Estimates for ideal, clean interfaces

ML-predicted r2SCAN+rVV10 run on K-terminated cubic perovskite-structured KMgF3 (001) with a CuPd (110) overlayer (remark: this method failed a lab check: a work of adhesion's change between two substrates) finished: separation work = 0.4 J m⁻²
ML-predicted r2SCAN+rVV10 run on Pt (100) grown on NiS (11-20) finished: ideal work of separation (W_sep) = 2.5 J m⁻²
ML-predicted r2SCAN+rVV10 run on Fm-3m PrH2(110) on P63mc ZnO(11-20) (remark: this method failed a lab check: work of separation) finished: ideal work of separation (W_sep) = 1.8 J m⁻²
ML-predicted r2SCAN+rVV10 run on RbIO3 (11-20) grown on NaF (100) finished: ideal work of separation (W_sep) = 0.3 J m⁻²
ML-predicted r2SCAN+rVV10 run on Sn-terminated 211 MAX-structured Ti2SnC (0001) with an Au (111) overlayer (remark: this method has passed no lab check, and failed one on pairs that react) finished: separation work = 1.7 J m⁻²
ML-predicted r2SCAN+rVV10 run on Ti2InN (0001) grown on Mg2PN3 (100) (remark: this method failed a lab check: work of separation) finished: ideal work of separation (W_sep) = 1.5 J m⁻²
ML-predicted r2SCAN+rVV10 run on NiSi (011) grown on Cr3C (001) finished: ideal work of separation (W_sep) = 4.9 J m⁻²
ML-predicted r2SCAN+rVV10 run on CaAg (111) grown on TiB2 (10-12) finished: ideal work of separation (W_sep) = 2.4 J m⁻²
ML-predicted r2SCAN+rVV10 run on CuAl2-structured Ni2B (112) with a Pt (001) overlayer (remark: this method has passed no lab check, and failed one on pairs that react) finished: separation work = 4.3 J m⁻²
ML-predicted r2SCAN+rVV10 run on Sr(001) on HfSiO4(101) (zircon structure) (remark: this method failed a lab check: a work of adhesion's change between two substrates) finished: separation work = 1.4 J m⁻²
ML-predicted r2SCAN+rVV10 run on Bi4Se3 (0001) grown on BP (111)B (remark: this method failed a lab check: work of separation) finished: ideal work of separation (W_sep) = 0.6 J m⁻²
ML-predicted r2SCAN+rVV10 run on LaPd3 (100) grown on RbTmS2 (0001) (remark: this method failed a lab check: work of separation) finished: ideal work of separation (W_sep) = 0.5 J m⁻²
ML-predicted r2SCAN+rVV10 run on Be (0001) grown on ScPt3 (110) finished: ideal work of separation (W_sep) = 4.5 J m⁻²
ML-predicted r2SCAN+rVV10 run on Cmce BaB2Se6(001) on Fm-3m CeO2(110) finished: ideal work of separation (W_sep) = 0.4 J m⁻²
ML-predicted r2SCAN+rVV10 run on Nb5Se4 (100) grown on Zn2V2O7 (110) (remark: this method failed a lab check: work of separation) finished: ideal work of separation (W_sep) = 0.8 J m⁻²
ML-predicted r2SCAN+rVV10 run on fluorite-structured CaF2 (110) with a Zn (0001) overlayer (remark: this method failed a lab check: a work of adhesion's change between two substrates) finished: separation work = 0.5 J m⁻²
ML-predicted r2SCAN+rVV10 run on P21/m HfTe3(001) on F-43m ZnSe(100) (remark: this method failed a lab check: work of separation) finished: ideal work of separation (W_sep) = 0.4 J m⁻²
ML-predicted r2SCAN+rVV10 run on Fm-3m Li2O(111) on C2/c SrGa4O7(100) finished: ideal work of separation (W_sep) = 2.2 J m⁻²
ML-predicted r2SCAN+rVV10 run on Fm-3m Na2Se(111) on P63/mmc BaAgSb(0001) finished: ideal work of separation (W_sep) = 0.7 J m⁻²
ML-predicted r2SCAN+rVV10 run on Ta (100) grown on Ca2ZnN2 (001) (remark: this method failed a lab check: work of separation) finished: ideal work of separation (W_sep) = 2.4 J m⁻²
ML-predicted r2SCAN+rVV10 run on Pm-3m Ni3Si(110) on I-42m Zr3GeO8(001) (remark: this method failed a lab check: work of separation) finished: ideal work of separation (W_sep) = 2 J m⁻²
ML-predicted r2SCAN+rVV10 run on Ni(111) on N-ended Ti3AlN(001) (antiperovskite structure) (remark: this method has passed no lab check, and failed one on pairs that react) finished: separation work = 3.8 J m⁻²
ML-predicted r2SCAN+rVV10 run on Pt(001) on Pd2Si(10−11) (Fe2P structure) (remark: this method has passed no lab check, and failed one on pairs that react) finished: separation work = 3.7 J m⁻²
ML-predicted r2SCAN+rVV10 run on NiMnSb (100) grown on Na2PtO2 (010) (remark: this method failed a lab check: work of separation) finished: ideal work of separation (W_sep) = 1.4 J m⁻²